Estimates for ideal, clean interfaces

With surrogate r2SCAN+rVV10, we obtain for tetragonal Zr2Si (101) grown on WC-type MoP (10-11) a work of separation of 3.96 J m-2.
With surrogate r2SCAN+rVV10, we obtain for rhombohedral B6As (10-11) grown on rhombohedral Ba2BiSbO6 (11-20) a work of separation of 2.59 J m-2.
Calculations on Pm-3m SrMg(110) on Im-3m Li(110) with surrogate r2SCAN+rVV10 yield a work of separation of 0.95 J m-2.
Calculations on hexagonal SrCuAs (10-10) grown on cubic GaSb (100) with surrogate r2SCAN+rVV10 yield a work of separation of 1.24 J m-2.
With surrogate r2SCAN+rVV10, we obtain for tetragonal Mo5Si3 (110) grown on perovskite NdScO3 (001) (remark: this method failed a lab check: work of separation) a work of separation of 1.88 J m-2.
Calculations on Pm-3m LuMg(100) on P-1 CaGe2O5(010) with surrogate r2SCAN+rVV10 (remark: this method failed a lab check: work of separation) yield a work of separation of 2.18 J m-2.
With surrogate r2SCAN+rVV10, we obtain for bcc Nb (110) grown on monoclinic Te2O5 (100) (remark: this method failed a lab check: work of separation) a work of separation of 4.53 J m-2.
Calculations on fcc Au (110) grown on tetragonal GeO2 (110) with surrogate r2SCAN+rVV10 (remark: this method failed a lab check: work of separation) yield a work of separation of 0.94 J m-2.
With surrogate r2SCAN+rVV10, we obtain for Fd-3m YRh2(100) on Cmce Bi2TeO6(010) (remark: this method failed a lab check: work of separation) a work of separation of 2.87 J m-2.
Calculations on orthorhombic SrZrO3 (101) grown on cubic SrS (100) with surrogate r2SCAN+rVV10 yield a work of separation of 1.69 J m-2.
Calculations on cubic BaZrO3 (110) grown on cuprite Cu2O (110) with surrogate r2SCAN+rVV10 yield a work of separation of 1.65 J m-2.
Calculations on rhombohedral KYS2 (0001) grown on cubic Rb2PbCl6 (111) with surrogate r2SCAN+rVV10 yield a work of separation of 0.45 J m-2.
With surrogate r2SCAN+rVV10, we obtain for cubic Ti2C (100) grown on hexagonal Ru (10-10) a work of separation of 4.54 J m-2.
Calculations on Pt (001) deposited on MgWO4 (−111) with surrogate r2SCAN+rVV10 (remark: this method failed a lab check: a work of adhesion's change between two substrates) yield a work of separation of 0.92 J m-2.
With surrogate r2SCAN+rVV10, we obtain for tetragonal Zr3Te (100) grown on cubic AlP (100) (remark: this method failed a lab check: work of separation) a work of separation of 2.74 J m-2.
Calculations on Cmc21 WP2(021) on P63/mcm Zr5Si3(10-11) with surrogate r2SCAN+rVV10 yield a work of separation of 3.4 J m-2.
With surrogate r2SCAN+rVV10, we obtain for monoclinic Pt5Se4 (001) grown on A15 Cr3Si (100) a work of separation of 2.89 J m-2.
Calculations on orthorhombic Mo2C (111) grown on tetragonal MoO2 (001) with surrogate r2SCAN+rVV10 yield a work of separation of 2.87 J m-2.
With surrogate r2SCAN+rVV10, we obtain for tetragonal ZrSiSe (001) grown on orthorhombic YSi (001) a work of separation of 1 J m-2.
With surrogate r2SCAN+rVV10, we obtain for B2 ErMg (110) grown on fcc Pt (110) a work of separation of 5.1 J m-2.
With surrogate r2SCAN+rVV10, we obtain for orthorhombic Ge2ON2 (110) grown on monoclinic HfSe3 (001) a work of separation of 0.37 J m-2.
With surrogate r2SCAN+rVV10, we obtain for Pm-3n V3Ge(100) on Cmcm MgTi2O5(001) (remark: this method failed a lab check: work of separation) a work of separation of 2.37 J m-2.
Calculations on WC-type MoP (10-10) grown on tetragonal HgCdTe2 (001) [zincblende (100)] with surrogate r2SCAN+rVV10 (remark: this method failed a lab check: work of separation) yield a work of separation of 0.61 J m-2.
Calculations on C15 YRh2 (110) grown on wolframite InNbO4 (010) with surrogate r2SCAN+rVV10 (remark: this method failed a lab check: work of separation) yield a work of separation of 2.21 J m-2.